Estimates for ideal, clean interfaces

| compound | method | remark | work of interfacial separation [J m-2] |
|---|---|---|---|
| L12 VIr₃(110)/orthorhombic LaGaO₃(001) | ML-predicted r2SCAN+rVV10 | this method failed a lab check: work of separation | 2.6 |